# Predictions of a model fitted to DFT for real and hypothetical materials (not first-principles results)

## tetragonal OsHg$_{10}$Pa$_2$Gd$_6$ (#140), (112) surface plane
ML-DFT (r2SCAN) results
r2SCAN-calculated hydrogen adsorption energy ΔE_H: -0.80 eV

## monoclinic CuH$_2$AsSe$_4$·H$_2$Se (#11), (10$\bar{1}$) surface plane, from the bulk band edges
ML-r2SCAN+rVV10 results
E$_{vac}$ − E$_{VBM}$: 5.07 eV

## tetragonal AlMg$_2$AgSe$_4$ (#121), T/K = 300
ML-r2SCAN+rVV10 results
lattice thermal conductivity without isotope scattering: 2.52 W/m-K

## trigonal Mo$_2$Se$_3$O (#156), O-site N
ML-r2SCAN+rVV10 with HSE06 band edges results
remark: further charges may be stable
ε(0/−) − E$_v$: 0.25 eV

## tetragonal Ni$_7$VAs$_2$ (#139)
ML-DFT (PBEsol) results
E$_f$: -0.24 eV per atom

## rhombohedral Y$_3$Gd$_5$Sb$_6$ (#148)
ML-DFT (r2SCAN) results
bulk resistivity at room temperature: 67 μΩ·cm

## trigonal Cr$_2$AgK$_3$O$_8$ (#164)
ML-DFT (r2SCAN) results
high-frequency dielectric constant: 3.36

## cubic TiCo (#227), (110) surface plane
ML-DFT (r2SCAN) results
surface energy σ: 2.28 J/m2